Estimates, from a fitted model

For each compound: ML-estimated bandgap [electron volts]; ML-estimated high-frequency dielectric constant; ML-estimated highest phonon frequency [wavenumbers]
CsCeTi2O6, 2.56, 4.65, 808
KBiP1.97Ge0.03S6, 2.32, 6.0, 569
Mg₄O₃ (magnesium oxide) [I4₁/amd], 4.64, 3.52, 571
LaMnAs₀.₉P₀.₁O, 1.03, 8.0, 436
Cs₅Nd₃Sn₃Bi₂S₁₆, 1.98, 5.5, 358
KAgPS₃, 2.92, 4.75, 561
Na₂EuGeS₄, 2.55, 4.33, 385
Cs₂NaLuI₆ (cesium sodium lutetium iodide), 4.15, 3.43, 160
Sr3Ca4CoO13, 2.18, 3.79, 738
Nb2Li3AgS12, 1.82, 6.0, 531
K₂SiAsHS₆, 2.74, 4.05, 1108
BaLiCl₃ (barium lithium chloride), 7.90, 3.08, 246
KCaP (potassium calcium phosphide), 1.69, 5.2, 261
TiCo₀.₇₈Ni₀.₂₂O₃ (titanium cobalt nickel oxide), 2.20, 5.1, 729
Al2ZnS3.92O0.08, 3.59, 5.6, 464
CaHf₄(PO₄)₆, 6.61, 2.73, 1250